Surrogate-model predictions for known or invented materials (not calculations)

Compound  Space group  Theory  Bulk modulus [GPa]
AgMg2Nb3O10  P4/mmm  ML-DFT-r2SCAN  137
Co15Fe2Ba2  R-3m, No. 166  ML-DFT-r2SCAN  102
Cu7Si  Im-3m, No. 229  ML-DFT-r2SCAN  165
CuNi2Sc8  C2/m, No. 12  ML-DFT-r2SCAN  75
In3Pt12Fe  P4/mmm, No. 123  ML-DFT-r2SCAN  225
Pt3PdSb4  P-3m1, No. 164  ML-DFT-PBEsol  138
TcFe3  I4/mmm, No. 139  ML-DFT-r2SCAN  191
Ge2SbTe2  R3m, No. 160  ML-r2SCAN+rVV10  37.5
AlWN2  P-6m2  ML-DFT-PBEsol  309
Sc3Zn4SnGe4Pd2  I-4m2, No. 119  ML-DFT-r2SCAN  98
Ti5Hf  P-62m, No. 189  ML-DFT-r2SCAN  114
AgRh3O4  Imma, No. 74  ML-DFT-r2SCAN  183
In3Co  Pnma, No. 62  ML-r2SCAN+rVV10  79
NaNiRhCl6  P-31c  ML-r2SCAN+U  24.9
Ta4BAl  P4/mcc  ML-DFT-r2SCAN  218
CrMgB14  Imma, No. 74  ML-DFT-r2SCAN  212
WNiTe4  P6_3/mmc, No. 194  ML-r2SCAN+rVV10  43.4
Sn10Y3Te8S9  C2/m, No. 12  ML-r2SCAN+rVV10  35.1
C7H7N5O2S  P-1, No. 2  ML-r2SCAN+rVV10  14.6
Sc3Al  P63/mmc  ML-DFT-r2SCAN  68
Al3Pt2Rh  P4/mmm, No. 123  ML-DFT-r2SCAN  209
CaSc9ZrO18Y  P6_3/m, No. 176  ML-DFT-r2SCAN  168
Al25Gd5Si3Ge2  Cmcm, No. 63  ML-r2SCAN+rVV10  85
CrRbP2O7  P2_1/c, No. 14  ML-r2SCAN+U  71